compound, symmetry, method, stiffness matrix element C11 [GPa]
Ta6FeGa, Pm-3, ML-DFT (r2SCAN), 389
Rb2Ba3GaTa3O13, No. 63, ML-r²SCAN+rVV10, 240